Neural-network predictions for known or invented materials

[ML-r2SCAN with HSE06's shift] amorphous Te46La46Ni8 oxide (remark: a learned potential made the glass; this method failed a lab check): index of refraction (n) for 633 nm light = 2.04